Machine-learning estimates, not calculations

Task: estimate the ML-predicted HSE06 result for the C_Ga-In_Ga complex in zinc-blende GaSb.
Answer: neutral binding energy 0.17 eV

Task: estimate the ML-HSE06 result for the nearest-neighbour pair of the Cu_i defect and a single W atom replacing Hf in baddeleyite-type HfO2.
Answer: binding energy for E_F pinned at mid-gap 0.16 eV

Task: estimate the estimated HSE06 result for substitutional P on the Si sublattice paired with a Co interstitial in hafnon (HfSiO4).
Answer: charge-conserving binding energy for P_Si(-1) + Co_i(-1) → P_Si–Co_i(-2) 1.44 eV

Task: estimate the ML-hybrid DFT (HSE06) result for N on O's site next to interstitial vanadium (V, which isn't a vacancy) in cubic Y2O3 (Ia-3).
Answer: binding energy (positive if they attract) (N_O(+4) + vanadium_i(+3) → N_O–vanadium_i(+7)) -2.54 eV

Task: estimate the ML-estimated HSE06 result for Al replacing a Ge atom paired with a C_i interstitial in quartz-type GeO2.
Answer: complex binding energy, Al_Ge(-1) + C_i(+2) → Al_Ge–C_i(+1) 2.5 eV

Q: What does ML-HSE06 give for Mg on the Ga sublattice as a nearest neighbour of the Sc-on-Ga substitution in In0.5Ga0.5As, with In and Ga in alternate (001) planes (the real alloy is mostly random)?
A: The binding energy with pair and constituents neutral is -0.02 eV.

Task: estimate the ML-HSE06 result for S on the C sublattice immediately neighbouring In occupying one C site in 4H-SiC (P63mc).
Answer: binding energy (positive if they attract) (In_C(+1) + S_C(+2) → In_C–S_C(+3)) -0.43 eV

Q: What does ML-predicted HSE06 give for Ge substituting for Zn next to N at a Se site in zinc-blende ZnSe?
A: The binding energy (positive if they attract) (between neutral defects) is 2.11 eV.

Q: What does surrogate HSE06 give for the nearest-neighbour pair of substitutional Re on the Mo site and Ca on the Mo sublattice in 2H-MoS2 (P63/mmc)?
A: The neutral complex dissociation energy is 1.51 eV.

Q: What does ML-predicted HSE06 give for the nearest-neighbour configuration of C substituting for Si and a single As atom replacing Ge in zinc-blende SiGe (F-43m) (an ordered alloy)?
A: The energy released by the reaction As_Ge(+1) + C_Si(0) + 2 e⁻ → As_Ge–C_Si(-1) is 0.19 eV.

Task: estimate the ML-estimated HSE06 result for the O_Se-Ti_W pair in 2H-WSe2.
Answer: binding energy of the complex formed via O_Se(0) + Ti_W(0) → O_Se–Ti_W(0) 0.4 eV

Task: estimate the ML-predicted HSE06 result for F on N's site next to interstitial Be in alpha-GaN.
Answer: fixed-charge binding energy for F_N(0) + Be_i(+2) + 2 e⁻ → F_N–Be_i(0) 1.22 eV

Task: estimate the ML-HSE result for S incorporated on the O sublattice paired with an interstitial vanadium atom in α-Al2O3 (R-3c).
Answer: E_bind for (S_O-vanadium_i)[0] formed from S_O[0] + vanadium_i[0] (positive = bound) 0.55 eV

Task: estimate the surrogate HSE06 result for interstitial Na next to interstitial vanadium (V, which isn't a vacancy) in wurtzite AlN (P63mc).
Answer: binding energy (positive if they attract) (Fermi level at mid-gap) -0.17 eV

Q: What does ML-HSE06 give for the nearest-neighbour configuration of an extra H atom between lattice sites and Mg substituting for La in A-type La2O3?
A: The association energy for Mg_La(0) + H_i(+1) → Mg_La–H_i(+1) is 0.54 eV.

Task: estimate the surrogate HSE06 result for Sc substituting for La paired with a vacancy left by a missing La atom at nearest-neighbour distance in rhombohedral LaAlO3.
Answer: binding energy (positive if they attract) (Sc_La(0) + v_La(-1) → Sc_La–v_La(-1)) 0.43 eV

Task: estimate the ML-estimated HSE06 result for one Zr atom in place of a host Cd atom paired with the Na_Cd substitutional defect at nearest-neighbour distance in zinc-blende CdTe (F-43m).
Answer: stabilization energy of the pair in Na_Cd(-1) + Zr_Cd(+2) → Na_Cd–Zr_Cd(+1) 0.58 eV

Q: What does estimated HSE06 give for As replacing a Hf atom paired with a La atom occupying a Hf site in HfZrO4 (Pc) (an ordered alloy)?
A: The association energy for As_Hf(+1) + La_Hf(-1) → As_Hf–La_Hf(0) is 0.57 eV.

Q: What does ML-estimated HSE06 give for the Te_O substitutional defect next to an extra F atom between lattice sites in bixbyite In2O3?
A: The energy lowering upon pairing, Te_O(+2) + F_i(-1) → Te_O–F_i(+1) is 1.46 eV.

Task: estimate the ML-predicted HSE06 result for Al on Si's site next to P on O's site in sinoite (Si2N2O).
Answer: E_B (neutral) 1.27 eV

Task: estimate the surrogate HSE06 result for a Fe atom at an interstitial site beside a Zn atom occupying a Si site in diamond cubic Si (Fd-3m).
Answer: energy lowering upon pairing, Zn_Si(-2) + Fe_i(+1) → Zn_Si–Fe_i(-1) 1.3 eV

Q: What does ML-predicted HSE06 give for the nearest-neighbour pair of the P_Ge substitutional defect and Zn on the Ge sublattice in germanium?
A: The binding energy (positive if they attract) (P_Ge(+1) + Zn_Ge(-2) → P_Ge–Zn_Ge(-1)) is 0.9 eV.

Q: What does ML-HSE06 give for a single Fe atom replacing Mg paired with a single Mg vacancy at nearest-neighbour distance in rock-salt MgO?
A: The binding energy of the complex formed via Fe_Mg(+1) + v_Mg(-2) → Fe_Mg–v_Mg(-1) is 1.09 eV.

Task: estimate the ML-HSE06 result for a nearest-neighbor pair of a Co interstitial and Y at a Ti site in anatase TiO2 (I41/amd).
Answer: binding energy (positive if they attract) (Y_Ti(-1) + Co_i(+3) → Y_Ti–Co_i(+2)) 0.35 eV